# ML estimates (not first-principles results)

ML-hybrid DFT (HSE06) run on tetragonal TlSF in P4/nmm, tetragonal, S vacancy (VS) (remark: further charges may be stable) finished: (+/0) level relative to the valence band maximum = 0.9 eV
ML-DFT (r2SCAN) run on orthorhombic Zr₃VC₃ in Cmcm, orthorhombic finished: electron-phonon resistivity at 300 K = 34 μΩ cm
ML-r2SCAN+rVV10 with HSE06 band edges run on InSe(0001) [P-6m2] on GeTe(11-20) [R3m] finished: valence-band offset (InSe minus GeTe) = -0.9 eV
ML-DFT (r2SCAN) run on orthorhombic Cr₃Pd in Cmmm, orthorhombic, neutral Pd vacancy (VPd), under palladium-rich conditions finished: formation enthalpy = 2.3 eV
ML-DFT (r2SCAN) run on glassy Mo–Co–W–Si (42 at.% Mo, 34 at.% Co, 9 at.% W and 15 at.% Si) (remark: a learned potential made the glass) finished: gravimetric density = 10.0 g/cm³
ML-r2SCAN with HSE06 band edges run on tetragonal LiCuO in I4₁/acd, tetragonal, Li vacancy (VLi), under the most favorable growth conditions for the defect (remark: further charges may be stable) finished: formation energy (E_F = E_g/2) = 0.3 eV
ML-hybrid DFT (HSE06) run on monoclinic SrMgZn₂Si₂O₈ in Cm, monoclinic finished: clamped-ion dielectric permittivity ε(∞) = 2.8
ML-DFT (r2SCAN) run on triclinic Ba₆Mo₅O₂₀(NbO₄) in P-1, triclinic finished: rigidity modulus = 23 GPa
ML-r2SCAN+D3 run on As–Sb–Se–S glass (16 at.% As, 35 at.% Sb, 11 at.% Se and 38 at.% S) (remark: a learned potential made the glass) finished: estimated energy gap excluding band tails = 1.6 eV
ML-r2SCAN+U run on monoclinic MnTi₂₃O₄₈ in Cm, monoclinic finished: electron effective mass m* = 10 m0
ML-r2SCANh run on tetragonal Al₃BN₄ in P-42₁m, tetragonal (remark: without LO-TO splitting) finished: ω_max(Γ) = 942 cm^-1
ML-r2SCAN+rVV10 with HSE06 band edges run on Ni₃N(10-11) [P6₃22]/Ba₃P₂O₈(0001) [R-3m] (remark: this method failed a lab check) finished: n-type SBH = 3.2 eV